Values estimated by a neural network for materials that may not exist (not calculations):

We ran ML-r²SCAN with HSE06 band edges on H at an interstitial site (H_i) in Na2TeO3 (P-3, no. 147) (remark: further charges may be stable) and found that its (+/0) charge transition level above the VBM is 2.89 eV. When interstitial Yb in YbAsO4 (P-3m1) is calculated with ML-r²SCAN with HSE06 band edges (remark: further charges may be stable), the (+/0) charge transition level above the VBM is 3.86 eV. We ran ML-r²SCAN+rVV10 with HSE06 band edges on S on U's site in Na2Cr2US6 (C2/m) (remark: further charges may be stable) and found that its (+/0) charge transition level above the VBM is 0.52 eV. When Br on O's site in TiO2 (P21/c) is calculated with ML-hybrid DFT (HSE06) (remark: further charges may be stable), the (+/0) charge transition level above the VBM is 3.39 eV.